ML estimates for materials that may not exist:

[ML-r²SCAN+rVV10] F-43m InP(110) on I41/amd ZrSiO4(100) (remark: this method failed a lab check): work of separation W_sep = 0.8 J m⁻²
[ML-r²SCAN+rVV10] Cc BiScO3 (010) covered by Fm-3m Pd (111) (remark: this method failed a lab check): work of separation W_sep = 1.4 J m⁻²
[ML-r²SCAN+rVV10] P6_3/mcm Hf5Si3 (10-10) covered by Pm-3m TbMg (100) (remark: this method failed a lab check): work of separation W_sep = 2.9 J m⁻²
[ML-r²SCAN+rVV10] P4_2/mnm ZnF2 (100) covered by Pbcn MgNb2O6 (010) (remark: this method failed a lab check): work of separation W_sep = 1.3 J m⁻²
[ML-r²SCAN+rVV10] I-42d CuGaSe2 (110) covered by P6_3/mmc Mg (0001) (remark: this method failed a lab check): work of separation W_sep = 0.9 J m⁻²
[ML-r²SCAN+rVV10] Pm-3n Nb3Sn (100) covered by Fd-3m TiW (100) [bcc (100)] (remark: this method failed a lab check): work of separation W_sep = 4.4 J m⁻²
[ML-r²SCAN+rVV10] P63mc GaN(10-10) on R-3m B6P(01-12) (remark: this method failed a lab check): work of separation W_sep = 3.4 J m⁻²
[ML-r²SCAN+rVV10] P63/mmc AuSn(0001) on P63/mmc InGaO3(0001) (remark: this method failed a lab check): work of separation W_sep = 0.9 J m⁻²
[ML-r²SCAN+rVV10] I4_122 CdAs2 (100) covered by Pnna BiTaO4 (110) (remark: this method failed a lab check): work of separation W_sep = 0.7 J m⁻²
[ML-r²SCAN+rVV10] C2/c V2Se9 (110) covered by Fm-3m Ir (100) (remark: this method failed a lab check): work of separation W_sep = 2.8 J m⁻²
[ML-r²SCAN+rVV10] I4/m Ta4N5(001) on F-43m CdSe(110) (remark: this method failed a lab check): work of separation W_sep = 0.9 J m⁻²
[ML-r²SCAN+rVV10] Pbcn W2C (101) covered by I4/mmm Tb2O2Te (103) (remark: this method failed a lab check): work of separation W_sep = 2.2 J m⁻²